AgLaP2Se6 (#163) was studied in ML-r2SCAN meta-GGA, where its r2SCAN electronic dielectric constant equals 6.78.
PaCs2F7 (#15) was studied in ML-HSE06 hybrid DFT, where its high-frequency dielectric constant equals 2.37.
As2Mo3O14 (#166) was studied in ML-r2SCAN meta-GGA, where its r2SCAN electronic dielectric constant equals 4.15.
CaNaRbI3Br (#2) was studied in ML-r2SCAN meta-GGA, where its r2SCAN electronic dielectric constant equals 2.97.
Within ML-HSE06 hybrid DFT, V3Bi2Cs3O12 (#9) is found to have a high-frequency dielectric constant of 3.52.
Within ML-r2SCAN meta-GGA, Y4Na3Rb9S12 (#12) is found to have a high-frequency dielectric constant of 3.80.
Within ML-r2SCAN and HSE06, Ti2ON2 (Iba2) is found to have a high-frequency dielectric constant of 8.7.
Within ML-r2SCANh, AuEuSe2 (#12) is found to have a high-frequency dielectric constant of 7.83.